| Compound | Space group | Case | Functional | Remark | Result |
|---|---|---|---|---|---|
| K2MgAu2 | Immm | (011) surface | ML-DFT-r2SCAN | - | work function φ 2.2 eV |
| non-crystalline 35.1Ga$_2$O$_3$-36.5HfO$_2$-28.4ZnO (mol%) | - | - | ML-r²SCAN+rVV10 | a learned potential made the glass | E-modulus 115 GPa |
| bilayer SbBiO4 | - | - | ML-r²SCAN+rVV10 | this method failed a lab check | work of adhesion (W$_{ad}$) 0.48 J/m2 |
| Zr2Hf3N4 | P-3m1 | (10-13) surface | an ML model of the study of adsorption in HSE06+D4 (starting from r²SCAN's structures) | - | ΔE_F* (HSE06+D4) -3.3 eV |
| crystalline Cr$_3$Hf/a-ZrO$_2$ interface, with 7 O/nm² at the interface | - | - | ML-DFT-r2SCAN | a learned potential made the glass; this method failed a lab check | effective work function 3.7 eV |
| In(101) bonded to graphite-type C(0001) | - | - | ML-r²SCAN+rVV10 | this method failed a lab check | separation work 0.4 J/m2 |
| Pm-3m Ni3Si(100) on I-42d AgGaTe2(101) | - | - | ML-r²SCAN+rVV10 with HSE06 band edges | this method failed a lab check | E$_c$ − E$_F$ at the interface 0.6 eV |
| Fm-3m YH2(110) on I41/amd ZrSiO4(110) | - | - | ML-r²SCAN+rVV10 with HSE06 band edges | this method failed a lab check | E$_c$ − E$_F$ at the interface 1.0 eV |
| a-Ti$_{0.8}$Zn$_{0.2}$O$_{1.8}$/ML WSe$_2$ heterojunction | - | - | ML-r²SCAN with hybrid band edges | a learned potential made the glass; this method failed a lab check | barrier height for electrons going from WSe$_2$ to Ti$_{0.8}$Zn$_{0.2}$O$_{1.8}$ -0.1 eV |
| Ti$_4$Bi$_3$Te$_2$ | P$\bar{3}$m1, trigonal | - | ML-r²SCAN+D4 | - | bulk elastic modulus 40 GPa |
| amorphous Mo35P35Si30 oxynitride with 8% N | - | - | ML-r²SCAN+rVV10 | a learned potential made the glass | formation energy per atom (E$_{form}$) -2.4 eV per atom |
| non-crystalline B$_{0.73}$Si$_{0.27}$O$_{0.995}$N$_{0.427}$ | - | - | ML-DFT-r2SCAN | a learned potential made the glass | ε(0) 4.2 |